Estimates from a network trained on simulations for possibly hypothetical materials (not calculations):

ML-HSE gives Ce on Ba's site in BaZn2O3 [Immm] (remark: further charges may be stable) a (0/+1) donor level above the valence band of 3.08 eV.
ML-r2SCAN with HSE06 band edges gives the S self-interstitial in Cs2MgGeS4 [Fddd] (remark: further charges may be stable) a (0/+1) donor level above the valence band of 0.57 eV.
ML-r2SCAN+rVV10 gives single-layer GaS supported on Cu(110) an energy per unit area to separate the interface into unrelaxed slabs of 0.75 J/m^2.
ML-r²SCAN predicts that amorphous PoGeSe (atomic ratio Po:Ge:Se = 42:37:21) (remark: a learned potential made the glass) has a static dielectric constant of 25.2.